ordered SrGa$_{1.5}$Al$_{2.5}$ (Ibam), neutral gallium vacancy, Ga-rich / ML-r2SCAN / ΔE$_f$: 1.11 eV
Tb$_{0.6}$P$_{0.4}$O$_{1.9}$ in contact with 4H-SiC / ML-r²SCAN with hybrid band edges (remark: a learned potential made the glass; this method failed a lab check; 4f levels left out) / conduction band offset (CBO, Tb$_{0.6}$P$_{0.4}$O$_{1.9}$ relative to 4H-SiC): 2.10 eV